| Compound | Symmetry | Method | Result |
|---|---|---|---|
| rhombohedral Mo2(BO3)F3 | R32 | ML-r2SCAN meta-GGA | average electron effective mass 2.51 mₑ |
| rhombohedral CaZnMn3O8 | R-3m | ML-r2SCAN+U | ΔEf -2.07 eV atom⁻¹ |
| tetragonal Na2ScB3Te2S5 | I-4 | ML-HSE06 hybrid DFT | predicted energy band gap 2.73 eV |
| La3Fe5SnO14 | Amm2 | ML-r2SCAN meta-GGA | predicted energy band gap 1.40 eV |